Estimated by a model fitted to DFT

{"formula": "Hf0.5Zr0.5O2 in hafnia's polar orthorhombic form, with Hf and Zr in alternate (001) planes", "case": "complex of manganese in place of one zirconium atom and substitutional yttrium on the hafnium sublattice", "xc": "ML-estimated HSE06", "remark": "shallow levels aren't counted", "ε(0/-1) referenced to the valence band edge [eV]": 1.26}
{"formula": "rhombohedral perovskite LaAlO3", "case": "one N atom in an interstitial position and Y substituting for Al on neighbouring sites", "xc": "ML-predicted HSE06", "remark": "shallow levels aren't counted", "energy of the +3/+2 transition above the valence band top [eV]": 0.58}
{"formula": "zinc-blende SiGe", "sg": "F-43m", "case": "Ga on Si's site next to Mg on Si's site, an ordered alloy", "xc": "ML-estimated HSE06", "remark": "shallow levels aren't counted", "-1/-2 level relative to the VBM [eV]": 0.42}
{"formula": "bulk 2H-MoS2", "case": "one Re atom in place of a host Mo atom and a single Na interstitial side by side", "xc": "surrogate HSE06", "remark": "shallow levels aren't counted", "transition level above valence band (+1/0) [eV]": 1.38}